Within ML-r2SCAN meta-GGA, the RhSn/AlGaN2(0001) interface is found to have an interface energy of 1.75 J/m².